According to ML-r2SCAN meta-GGA, intermetallic La$_{2}$Pd$_{2}$Pt [Immm, #71] has an elastic tensor component C$_{33}$ of 130 GPa.
According to ML-r2SCAN meta-GGA, the yttrium titanium rhodium selenide YTi$_{6}$Rh$_{2}$Se$_{3}$ [P3m1, #156] has an elastic tensor component C$_{33}$ of 196 GPa.